At the ML-HSE06 level, Sr6TeSe3O2 in C2/m shows an electronic permittivity of 4.5.
According to ML-r²SCAN and r²SCAN+rVV10, ordered W0.5Mo0.5SeS in P3m1 has a static dielectric constant of 12.
At the ML-r²SCAN+rVV10 level, Mo5PdSe12 in C2/m shows a formation energy of -0.6 eV per atom.
At the ML-r2SCAN level, one aluminum and one hafnium atom with their lattice sites swapped in Hf4AlN4 in I4/m (charge: 0) shows an energy to exchange two nearby atoms of 2.3 eV.
According to ML-r²SCAN with hybrid band edges, a-Sn2N2O7 on a Ge7Sn substrate (remark: a learned potential made the glass; this method failed a lab check) has an electron barrier of 0.9 eV.
At the ML-r2SCAN level, Co2Sn3Br5F5 in R-3 shows an estimated band gap of 1.8 eV.
According to ML-r2SCAN, the dilute limit of Ti doping in palladium has a heat of solution from its element of -3.2 eV.
At the ML-r²SCAN+rVV10 level, a-Ga0.87B0.13OxNy (N/(N+O) = 0.39) (remark: a learned potential made the glass) shows a formation energy of -1.4 eV/atom.
According to ML-HSE06+SOC, the In0.0625Al0.375Ga0.5625N/ZnO heterojunction, (10−10) orientation, at the in-plane lattice constant of GaN (remark: this method failed a lab check) has a hole barrier from the first layer into the second of -0.3 eV.
According to ML-HSE06, copper-site terbium in Sr2CuGaO3S in P4/nmm (remark: further charges may be stable; 4f levels left out) has a transition level above valence band (+1/0) of 1.9 eV.
According to ML-r2SCAN, NiSi3 on amorphous HfO2 with 4.5 O/nm² between them (remark: a learned potential made the glass; this method failed a lab check) has an effective work function of 3.9 eV.
According to ML-r2SCAN, the a-ZrO2/Nb3Au interface, with 4.5 O/nm² at the interface (remark: a learned potential made the glass; this method failed a lab check) has an effective work function of 4.0 eV.
At the ML model of a learned potential level, a-Sb32Te68 shows a density of 6.1 g/cm³.
According to ML-r²SCAN+rVV10, Tl2CaSe2 (011) in Ibam (from the bulk band edges) has an ionization potential of 4.5 eV.
According to ML-HSE06, In2SnO5 in Cmcm has an electronic permittivity of 3.7.
According to ML-r²SCAN+U, sodium manganese dioxide in I-42d (remark: without LO-TO splitting) has a highest zone-center phonon frequency of 644 cm⁻¹.
At the ML-r2SCAN level, Ba2Y3VF20 in P1 shows an estimated band gap of 1.3 eV.
At the ML-r²SCAN+rVV10 level, the 1L-SnS/RhTe2 interface shows a unrelaxed work of separation of 0.4 J/m².
At the ML-r2SCAN level, Y4Mg2Ta12Pt3 (011) in Fmm2 shows a work function of 3.6 eV.
According to ML-r2SCAN, CuCrTiO4 (2-1-13) in P31m (from the bulk band edges) has an ionization potential of 5.0 eV.
According to ML-r²SCAN+rVV10, BaCu2BiSb in P4/nmm has a shear modulus of 29 GPa.
At the ML-r2SCAN level, Ca2Fe2C3 in C2/m shows a resistivity at 300 K of 66 μΩ cm.
At the ML-r2SCAN level, C16H21NO2 (102) in P2_1 (from the bulk band edges) shows an ionization potential of 5.5 eV.
At the ML-r²SCAN+rVV10 level, Mo2S7 (10-11) in P3 shows a surface energy of 0.3 J/m².